# Properties predicted by machine learning for materials that may not exist

ML-DFT-r2SCAN run on crystalline Cu3Pd on amorphous Al2O3 with 2 O/nm² between them (remark: a learned potential made the glass) finished: unrelaxed interfacial separation energy per unit area = 1.66 J/m^2
ML-r2SCANh run on Mg3Zn2Sn8Sb12O40 (space group P21), neutral O vacancy, O-rich finished: formation energy = 2.78 eV
an ML model of a dielectric-dependent hybrid + SOC run on KNbO3/BaZr0.25Ti0.75O3 on a (001) GdScO3 substrate (remark: this method failed a lab check) finished: valence band offset of KNbO3 with respect to BaZr0.25Ti0.75O3 = 0.08 eV
ML-HSE06 + SOC run on Zn0.25Cd0.5Mg0.25S/In0.125Ga0.875As0.5625Sb0.4375 on a (001) InP substrate (remark: this method failed a lab check) finished: valence band offset of Zn0.25Cd0.5Mg0.25S with respect to In0.125Ga0.875As0.5625Sb0.4375 = -1.88 eV
ML-DFT-HSE06 run on CsIn3Si6Ag2O18 (space group Cm) finished: predicted energy gap = 3.64 eV
ML-DFT-r2SCAN run on NdMn2ZnGa3Pt9 (space group C2/c) finished: plasma energy = 2.77 eV
ML-DFT-r2SCAN run on LaMoN3 (space group Ama2), neutral N vacancy, N-rich regime finished: formation energy = 1.63 eV
ML-r2SCAN+rVV10 on a learned potential's paths run on ZnGa2S4 (space group I-4), S diffusing interstitially, path: the easiest finished: migration energy ΔEm = 0.59 eV
ML-DD-r2SCANH with spin-orbit coupling run on Ca2Y2MgTi3O12 (space group P-1) finished: predicted energy gap = 4.93 eV
ML-DFT-r2SCAN run on SrB2S4 (0 1 0) surface (space group Pc) finished: specific surface energy = 0.36 J/m^2
ML-r2SCAN+rVV10 run on monolayer MoSSe (S side down) on Ni(100) finished: unrelaxed separation energy per unit area = 1.79 J/m^2
ML-DFT-HSE06 run on SrGa2Si2S8 (space group C2/c), Sn substituting for Ga (remark: further charges may be stable) finished: trap level Et − Ev (0/-) = 2.26 eV
ML-r2SCAN+rVV10 run on Y4Sc4Tl3InS12 (space group P21/m) finished: hole effective mass = 0.70 mₑ
ML-DFT-r2SCAN run on non-crystalline Ba0.61Si0.39O1.39 (remark: a learned potential made the glass) finished: dielectric constant κ (static) = 12.5
ML-DFT-r2SCAN run on MnSnRuO6 (space group P42nm), (100) surface finished: specific surface energy = 1.38 J/m^2
ML-DFT-HSE06 run on CaLaAuSe3 (space group Cmcm) finished: predicted energy gap = 2.01 eV
ML-r2SCAN+rVV10 run on F-43m InAs(110) on Cmcm ScGe(111) (remark: this method failed a lab check) finished: work of separation = 1.21 J/m^2
an ML model of the study of a defect (r2SCAN, against HSE06's band edges, with one trapped carrier's self-interaction removed) run on HfSnC6 (space group P63mc), Ta interstitial (remark: further charges may be stable) finished: defect formation energy at mid-gap under the most favorable growth conditions = 3.91 eV
ML-r2SCAN+D3 run on amorphous Sb12Sc8Ge3Se77 (remark: a learned potential made the glass) finished: formation energy per atom = -0.19 eV/atom
ML-DFT-r2SCAN run on Cs2KY9Hf6N18 (space group P-31m) finished: predicted energy gap = 1.08 eV
ML-DFT-HSE06 run on V7Cr4Co4MoO32 (space group Pnma) finished: predicted energy gap = 2.51 eV
ML-r2SCAN+rVV10 run on amorphous Si59Nb9B19C13 at 2.261 g/cm³ (remark: a learned potential made the glass) finished: formation energy per atom = 0.23 eV/atom
ML-r2SCAN+U run on Er2VO5 (space group Pnma) finished: heat of formation = -3.52 eV/atom
ML-DFT-r2SCAN run on MnSnP2 (space group I-42d), temperature: 300 finished: direction-averaged phonon thermal conductivity of the isotopically pure crystal at 300 K from the Boltzmann transport equation with r2SCAN = 23.1 W/m·K